Machine-learning estimates, not calculations

baddeleyite-type HfO2, pair made of a Ba atom occupying a Hf lattice site and a vanadium interstitial by ML-predicted DFT-HSE06 → binding energy (positive if they attract) (Fermi level at the conduction band's bottom) -0.13 eV
TeZn (F-43m), pair made of a C atom occupying a Te lattice site and a F interstitial by estimated DFT-HSE06 → binding energy (positive if they attract) (C_Te(-2) + F_i(0) → C_Te–F_i(-2)) 0.4 eV
theta-Al2O3, pair made of a Re atom occupying an Al lattice site and a W atom occupying an Al lattice site by ML-predicted DFT-HSE06 → binding energy (positive if they attract) (Re_Al(0) + W_Al(0) → Re_Al–W_Al(0)) 0.68 eV
cubic diamond (C), pair made of a substitutional Sn dopant and a Li interstitial by surrogate DFT-HSE06 → binding energy (positive if they attract) (Sn_C(0) + Li_i(+1) → Sn_C–Li_i(+1)) 0.67 eV
2H-Se2W (P63/mmc), pair made of a Ga atom occupying a W lattice site and a P atom occupying a Se lattice site by ML-predicted DFT-HSE06 → binding energy (positive if they attract) (Ga_W(-2) + P_Se(-1) → Ga_W–P_Se(-3)) -0.83 eV
cubic InP (F-43m), pair made of an Ag atom occupying an In lattice site and a Cl atom occupying a P lattice site by ML-DFT-HSE06 → binding energy (positive if they attract) (Ag_In(-2) + Cl_P(+2) → Ag_In–Cl_P(0)) 1.79 eV
diamond-cubic Ge, pair made of a substitutional Al dopant and a Cu interstitial by ML-predicted DFT-HSE06 → binding energy (positive if they attract) (between neutral defects) 1.17 eV
sphalerite-type CdTe, pair made of a Br atom occupying a Te lattice site and a P atom occupying a Te lattice site by ML-estimated DFT-HSE06 → binding energy (positive if they attract) (Br_Te(+1) + P_Te(-1) → Br_Te–P_Te(0)) 0.38 eV
zinc-blende SiGe (F-43m), P on Si's site next to interstitial vanadium (V, which isn't a vacancy), an ordered alloy by ML-DFT-HSE06 → binding energy (positive if they attract) (P_Si(+1) + vanadium_i(+1) → P_Si–vanadium_i(+2)) -0.17 eV
monoclinic Ga2O3, pair made of a Cl atom occupying an O lattice site and a Sb atom occupying a Ga lattice site by ML-DFT-HSE06 → binding energy (positive if they attract) (Cl_O(+1) + Sb_Ga(0) → Cl_O–Sb_Ga(+1)) 0.05 eV
bixbyite In2O3, pair made of a Mg atom occupying an In lattice site and a Cr interstitial by estimated DFT-HSE06 → binding energy (positive if they attract) (Mg_In(-1) + Cr_i(+3) → Mg_In–Cr_i(+2)) 1.88 eV
zinc blende AsGa (F-43m), pair made of a K atom occupying a Ga lattice site and a Lu atom occupying a Ga lattice site by estimated DFT-HSE06 → binding energy (positive if they attract) (K_Ga(0) + Lu_Ga(0) → K_Ga–Lu_Ga(0)) 0.16 eV